- amorphous Al64Si27Zn9 oxide: ML-r2SCAN with HSE06's shift (remark: a learned potential made the glass; this method failed a lab check) estimated optical band gap (Tauc) 5.27 eV